Output of a DFT surrogate for materials that may not exist (not simulated directly).

Calculations on the GaAs0.0625P0.9375/In0.875Ga0.125P heterojunction (substrate: GaAs(001)) with ML-HSE06+SOC (remark: this method failed a lab check) yield an Ev(first layer) - Ev(second layer) of 0.1 eV.
Calculations on the In0.0625Al0.9375P/In0.1875Al0.8125As0.4375P0.5625 heterojunction (substrate: GaAs0.3125P0.6875(001)) with ML-HSE06+SOC (remark: this method failed a lab check) yield an Ev(first layer) - Ev(second layer) of -0.4 eV.
With ML-HSE06+SOC, we obtain for Al0.9375Ga0.0625Sb/In0.5Ga0.5As0.5Sb0.5 on InAs(110) (remark: this method failed a lab check) an Ev(first layer) - Ev(second layer) of -0.1 eV.
Calculations on the InAs/In0.4375Al0.3125Ga0.25As0.875Sb0.125 heterojunction (substrate: GaSb(001)) with ML-HSE06+SOC (remark: this method failed a lab check) yield an Ev(first layer) - Ev(second layer) of -0.1 eV.
Calculations on the Al0.25Ga0.75As0.8125P0.1875/Al0.1875Ga0.8125As heterojunction (substrate: GaAs0.375P0.625(001)) with ML-HSE06+SOC (remark: this method failed a lab check) yield an Ev(first layer) - Ev(second layer) of -0.1 eV.
With ML-HSE06+SOC, we obtain for the AlAs0.0625P0.9375/AlP0.75Sb0.25 heterojunction (substrate: InP(001)) (remark: this method failed a lab check) an Ev(first layer) - Ev(second layer) of -0.4 eV.
Calculations on the InAs0.9375Sb0.0625/In0.1875Al0.625Ga0.1875As heterojunction (substrate: GaAs(001)) with ML-HSE06+SOC (remark: this method failed a lab check) yield an Ev(first layer) - Ev(second layer) of 0.7 eV.
Calculations on the Hg0.6875Zn0.1875Cd0.125S0.0625Te0.9375/MgTe heterojunction (substrate: HgTe(110)) with ML-HSE06+SOC (remark: this method failed a lab check) yield an Ev(first layer) - Ev(second layer) of 1.0 eV.